Surrogate-model predictions (not calculations):

Within ML-r2SCAN with HSE06 band edges, a substitutional zinc impurity at the lithium site (Zn_Li) in LiMgO₄V (space group P2/m) (remark: further charges may be stable) is found to have a transition level above valence band (+1/0) of 3.65 eV.
Within ML-r2SCAN with HSE06 band edges, a substitutional potassium impurity at the barium site (K_Ba) in double perovskite Ba₂InNbO₆ (remark: further charges may be stable) is found to have a transition level above valence band (+1/0) of 0.53 eV.
A substitutional polonium impurity at the fluorine site (Po_F) in F₄Zr (space group P2₁/c) was studied in ML-DD-RSH-CAM (remark: further charges may be stable), where its transition level above valence band (+1/0) equals 6.78 eV.
Within ML-HSE06, a native gold interstitial (Auᵢ) in Ag₂AuS₄Sb (space group Pmn2₁) (remark: further charges may be stable) is found to have a transition level above valence band (+1/0) of 1.19 eV.
Cu on Mg's site in Cs4Mg3H10 (space group Cmce) was studied in ML-DD-RSH-CAM (remark: further charges may be stable), where its transition level above valence band (+1/0) equals 3.26 eV.
A native oxygen interstitial (Oᵢ) in AlLiO₂ (space group P1̄) was studied in ML-r2SCAN with HSE06 band edges (remark: further charges may be stable), where its transition level above valence band (+1/0) equals 0.95 eV.
A substitutional fluorine impurity at the oxygen site (F_O) in Mg₂O₈Ti₃ (space group P6₃mc) was studied in ML-HSE06 (remark: further charges may be stable), where its transition level above valence band (+1/0) equals 3.72 eV.
Nb on Hf's site in Hf7ZrO16 (space group P1) was studied in ML-r2SCAN with HSE06 band edges (remark: further charges may be stable), where its transition level above valence band (+1/0) equals 3.72 eV.
Within ML-DD-RSH-CAM, tellurium on the lanthanum site (Te_La) in AlLa₃Te₆ (space group Cmc2₁) (remark: further charges may be stable) is found to have a transition level above valence band (+1/0) of 0.63 eV.
Within ML-r2SCAN+rVV10 with HSE06 band edges, a substitutional manganese impurity at the magnesium site (Mn_Mg) in MgSe₂Zn (space group Cm) (remark: further charges may be stable) is found to have a transition level above valence band (+1/0) of 0.20 eV.
Within ML-DD-RSH-CAM, F on S's site in PtS2 (space group R-3m) (remark: further charges may be stable) is found to have a transition level above valence band (+1/0) of 0.97 eV.
Within ML-HSE06, a substitutional bromine impurity at the oxygen site (Br_O) in BaO₃ (space group P4̄2₁m) (remark: further charges may be stable) is found to have a transition level above valence band (+1/0) of 1.26 eV.
Within ML-r2SCAN with HSE06 band edges, interstitial S in CdZn4S5 (space group R3m) (remark: further charges may be stable) is found to have a transition level above valence band (+1/0) of 0.45 eV.
In on Cd's site in MgCd3Se4 (space group P-43m) was studied in ML-DD-RSH-CAM (remark: further charges may be stable), where its transition level above valence band (+1/0) equals 2.64 eV.
Within ML-HSE06, a tin monovacancy (V_Sn) in Ag₂HgSSe₃Sn (space group Cm) (remark: further charges may be stable) is found to have a transition level above valence band (+1/0) of 0.50 eV.
Within ML-HSE06, a substitutional silicon impurity at the gallium site (Si_Ga) in GaInO₃ (space group P6₃/mmc) (remark: further charges may be stable) is found to have a transition level above valence band (+1/0) of 3.28 eV.
A substitutional aluminum impurity at the germanium site (Al_Ge) in Ge₂N₂O (space group Cmc2₁) was studied in ML-r2SCAN with HSE06 band edges (remark: further charges may be stable), where its transition level above valence band (+1/0) equals 0.34 eV.
Within ML-HSE06, a substitutional gadolinium impurity at the calcium site (Gd_Ca) in scheelite-type CaO₄W (remark: further charges may be stable; 4f levels left out) is found to have a transition level above valence band (+1/0) of 4.72 eV.
A substitutional promethium impurity at the calcium site (Pm_Ca) in Bi₂CaO₄ (space group C2/c) was studied in ML-r2SCAN with HSE06 band edges (remark: further charges may be stable; 4f levels left out), where its transition level above valence band (+1/0) equals 3.41 eV.
Interstitial Te in HgMo2Te4 (space group R-3m) was studied in ML-DD-RSH-CAM (remark: further charges may be stable), where its transition level above valence band (+1/0) equals 0.46 eV.
Within ML-r2SCAN+rVV10 with HSE06 band edges, hydrogen at an interstitial site (Hᵢ) in KRbS (space group Pnma) (remark: further charges may be stable) is found to have a transition level above valence band (+1/0) of 2.05 eV.
Within ML-r2SCAN+rVV10 with HSE06 band edges, sulfur on the strontium site (S_Sr) in S₂Sr₃Te (space group Fdd2) (remark: further charges may be stable) is found to have a transition level above valence band (+1/0) of 0.50 eV.
Within ML-DD-RSH-CAM, an iron dopant on a neodymium site in NdMoO4Br (space group P-1, #2) (remark: further charges may be stable; 4f levels left out) is found to have a transition level above valence band (+1/0) of 0.13 eV.
Hydrogen at an interstitial site (Hᵢ) in Hf₃S₈Zr (space group R3̄m) was studied in ML-r2SCAN+rVV10 with HSE06 band edges (remark: further charges may be stable), where its transition level above valence band (+1/0) equals 1.66 eV.